formula & symmetry & case & functional & adsorption energy of fluorine from HSE06 with the D4 dispersion correction [eV] \\
\hline
orthorhombic Zr₃AlN & Cmcm, no. 63 & (130) surface & an ML model of the study of adsorption in HSE06+D4 (starting from r2SCAN's structures) & -2.84 \\